Machine-learning estimates, not calculations

Crystal, Symmetry, System, Theory, Remark, Result
wurtzite GaN, -, 1NN complex of the Lu_Ga substitutional defect with an interstitial N atom, estimated HSE06, shallow levels aren't counted, +3/+2 level below the conduction band minimum 3.16 eV
anatase TiO2, I41/amd, Se on O's site next to a vacancy of Ti, ML-predicted HSE06, shallow levels aren't counted, +4/+2 thermodynamic level below the CBM 1.77 eV
C, Fd-3m, potassium interstitial beside an arsenic atom occupying a carbon site, ML-predicted HSE06, shallow levels aren't counted, ε(0/-1) measured down from the conduction band edge 0.22 eV
bromellite (BeO), -, nearest-neighbour pair of substitutional As on the O site and Na occupying one Be site, surrogate HSE06, shallow levels aren't counted, +4/+3 transition level relative to the CBM (downward) 9.26 eV
polar orthorhombic HfO2, -, "nearest-neighbor pair of a nickel atom at an interstitial site and an extra, interstitial lithium atom", surrogate HSE06, shallow levels aren't counted, +1/0 transition level relative to the CBM (downward) 0.99 eV
InGaZnO4 (IGZO), P2/m, "complex formed by Al replacing Ga and a vanadium interstitial defect, ordered alloy", ML-hybrid DFT (HSE06), shallow levels aren't counted, (+1/0) level's depth below the conduction band minimum 0.09 eV
4H-SiC, -, interstitial C beside Te replacing a Si atom, ML-predicted HSE06, shallow levels aren't counted, +1/0 level below the conduction band minimum 2.09 eV
α-quartz GeO2, P3121, F occupying one O site paired with the La-on-Ge substitution at nearest-neighbour distance, ML-predicted HSE06, shallow levels aren't counted, ε(+1/0) measured down from the conduction band edge 4.2 eV